Estimated by a model fitted to DFT

1. P63/mmc Ti2GaC(0001) on Pm-3m TbMg(110): surrogate r2SCAN+rVV10 ideal work of separation (W_sep) 2.81 J/m²
2. Fm-3m Co2FeAl(110) on Pmn21 AgCd2GaS4(100): surrogate r2SCAN+rVV10 (remark: this method failed a lab check: work of separation) ideal work of separation (W_sep) 1.79 J/m²
3. NbIr3(110)/ZrMo2O8(001): surrogate r2SCAN+rVV10 (remark: this method failed a lab check: work of separation) ideal work of separation (W_sep) 2.17 J/m²
4. ZrGe(110)/AlGaAs2(001) [zincblende (100)]: surrogate r2SCAN+rVV10 (remark: this method failed a lab check: work of separation) ideal work of separation (W_sep) 1.47 J/m²
5. AlAs(110)/Bi2Se3(0001): surrogate r2SCAN+rVV10 ideal work of separation (W_sep) 0.2 J/m²
6. Na(100)/Ag2SeO4(001): surrogate r2SCAN+rVV10 (remark: this method failed a lab check: work of separation) ideal work of separation (W_sep) 1.35 J/m²
7. Sc5Si3(10-10)/TaB(010): surrogate r2SCAN+rVV10 ideal work of separation (W_sep) 4.02 J/m²
8. Au(001) on LiAlO2(100) (γ-LiAlO2 structure): surrogate r2SCAN+rVV10 (remark: this method failed a lab check: a work of adhesion's change between two substrates) separation work 0.56 J/m²
9. NiS(02-21)/CuAu(101): surrogate r2SCAN+rVV10 ideal work of separation (W_sep) 1.59 J/m²
10. IrGe(101)/Ba2ZnN2(101): surrogate r2SCAN+rVV10 (remark: this method failed a lab check: work of separation) ideal work of separation (W_sep) 0.92 J/m²
11. MgB2(10-11)/KErS2(10-14): surrogate r2SCAN+rVV10 (remark: this method failed a lab check: work of separation) ideal work of separation (W_sep) 0.94 J/m²
12. PrH2(110)/ZrS(001): surrogate r2SCAN+rVV10 ideal work of separation (W_sep) 0.94 J/m²
13. Immm V3B4(001) on R-3m Sr3V2O8(01-12): surrogate r2SCAN+rVV10 (remark: this method failed a lab check: work of separation) ideal work of separation (W_sep) 1.34 J/m²
14. LiGa(100)/Li(111): surrogate r2SCAN+rVV10 ideal work of separation (W_sep) 1.45 J/m²
15. Fm-3m Na2Se(110) on P212121 Ag2SiO3(001): surrogate r2SCAN+rVV10 ideal work of separation (W_sep) 1.35 J/m²
16. BaPd(010)/ZnAs(001): surrogate r2SCAN+rVV10 (remark: this method failed a lab check: work of separation) ideal work of separation (W_sep) 1.23 J/m²
17. NbRu(110)/TbHg(110): surrogate r2SCAN+rVV10 ideal work of separation (W_sep) 3.15 J/m²
18. CuZn(110) on SrO(001) (rock salt structure): surrogate r2SCAN+rVV10 (remark: this method failed a lab check: a work of adhesion's change between two substrates) separation work 0.9 J/m²
19. AlB2-type YSi2(10-10)/Sr3Ti2O7(001): surrogate r2SCAN+rVV10 (remark: this method failed a lab check: work of separation) ideal work of separation (W_sep) 1.41 J/m²
20. TiAl(101) in contact with B-terminated MgB2(10−14): surrogate r2SCAN+rVV10 (remark: this method has passed no lab check, and failed one on pairs that react) separation work 2.64 J/m²
21. W2B(101)/ZrN(100): surrogate r2SCAN+rVV10 ideal work of separation (W_sep) 3.33 J/m²
22. MgAs4(100)/K2HgO2(001): surrogate r2SCAN+rVV10 ideal work of separation (W_sep) 0.49 J/m²
23. Na(110)/Pt2Si3(0001): surrogate r2SCAN+rVV10 ideal work of separation (W_sep) 1.64 J/m²
24. YZn(100)/Ti2Se(100): surrogate r2SCAN+rVV10 ideal work of separation (W_sep) 2.93 J/m²